Predictions of a model fitted to DFT for real and hypothetical materials (not first-principles results).

## ordered BeSe₀.₇₅S₀.₂₅ (space group P-43m, no. 215), Be vacancy migration, ion charge: 2, path: the easiest
ML-r2SCAN on a learned potential's paths results
diffusion barrier: 1.47 eV

## Ba3V4Ag3 (space group Pmma), V migration by the vacancy mechanism, path: the easiest
ML-r2SCAN on a learned potential's paths results
diffusion barrier: 1.04 eV

## Pt₈Te (space group I4/mmm, no. 139), Pt vacancy migration, path: the easiest
ML-r2SCAN+rVV10 on a learned potential's paths results
diffusion barrier: 1.17 eV

## Be2Cd3SeS4 (space group P21/c), Cd migration by the vacancy mechanism, charge: 2, path: the easiest
ML-r2SCAN+rVV10 on a learned potential's paths results
diffusion barrier: 0.75 eV

## CoPtSb6 (space group C2/m), Sb migration by the interstitial mechanism, path: the easiest
ML-r2SCAN+rVV10 on a learned potential's paths results
diffusion barrier: 0.84 eV

## GaScS3 (space group R3c), S migration by the interstitial mechanism, path: the easiest
ML-r2SCAN on a learned potential's paths results
diffusion barrier: 0.49 eV

## SnSe (space group P2/m), Se migration by the vacancy mechanism, charge: -2, path: the easiest
ML-r2SCAN+rVV10 on a learned potential's paths results
diffusion barrier: 0.72 eV

## AlB2-type calcium diboride, B vacancy migration, path: the easiest
ML-r2SCAN on a learned potential's paths results
diffusion barrier: 2.15 eV

## ordered Al₀.₂₅Ga₀.₇₅N (space group Cm, no. 8), Al vacancy migration, ion charge: 3, path: the easiest
ML-r2SCAN on a learned potential's paths results
diffusion barrier: 2.32 eV

## CoHf₂O₅ (space group P6₃/mmc, no. 194), Hf vacancy migration, ion charge: 2, path: the easiest
ML-HSE06 on a learned potential's paths results
diffusion barrier: 2.32 eV

## copper(II) selenide (CuSe) (space group F-43m, no. 216), migration of the Cu interstitial, ion charge: 2, path: the easiest
ML-r2SCAN+rVV10 on a learned potential's paths results
diffusion barrier: 0.17 eV

## ScTi3N5 (space group Cmcm), N migration by the interstitial mechanism, path: the easiest
ML-r2SCAN on a learned potential's paths results
diffusion barrier: 1.04 eV

## RaTiSi3O9 (space group P-6c2), Ra migration by the interstitial mechanism, charge: 2, path: the easiest
ML-HSE06 on a learned potential's paths results
diffusion barrier: 2.83 eV

## Ag₂CdSiS₄ (space group Pmn2₁, no. 31), migration of the Ag interstitial, ion charge: 1, path: the easiest
ML-r2SCAN on a learned potential's paths results
diffusion barrier: 0.17 eV

## CsC (space group P63mc), Cs migration by the vacancy mechanism, charge: 3, path: the easiest
ML-r2SCAN on a learned potential's paths results
diffusion barrier: 0.21 eV

## Ti₂SnO₆ (space group C2/c, no. 15), migration of the O interstitial, path: the easiest
ML-r2SCAN on a learned potential's paths results
diffusion barrier: 1.25 eV

## zinc molybdate (ZnMoO₄) (space group P2/c, no. 13), migration of the Zn interstitial, ion charge: 2, path: the easiest
ML-HSE06 on a learned potential's paths results
diffusion barrier: 0.94 eV

## GeW₉O₃₀ (space group P-1, no. 2), W vacancy migration, ion charge: 3, path: the easiest
ML-r2SCAN+U on a learned potential's paths results
diffusion barrier: 2.78 eV

## Nb₃P (space group I-4, no. 82), migration of the Nb interstitial, path: the easiest
ML-r2SCAN on a learned potential's paths results
diffusion barrier: 0.49 eV

## Zn₂CdO₃ (space group Fdd2, no. 43), migration of the Zn interstitial, ion charge: 2, path: the easiest
ML-r2SCAN on a learned potential's paths results
diffusion barrier: 0.48 eV

## copper aluminum oxide (CuAlO₂) (space group R-3m, no. 166), Cu vacancy migration, ion charge: 1, path: the easiest
ML-HSE06 on a learned potential's paths results
diffusion barrier: 1.05 eV

## magnesium molybdate (MgMoO₄) (space group P2/c, no. 13), O vacancy migration, ion charge: -2, path: the easiest
ML-r2SCAN on a learned potential's paths results
diffusion barrier: 1.02 eV

## C₂₂H₁₄Cl₂O (space group Pc, no. 7), migration of the H interstitial, ion charge: 2, path: the easiest
ML-HSE06 on a learned potential's paths results
diffusion barrier: 0.59 eV

## CuCd2GaS4 (space group P2), Cd migration by the interstitial mechanism, charge: 3, path: the easiest
ML-HSE06 on a learned potential's paths results
diffusion barrier: 0.37 eV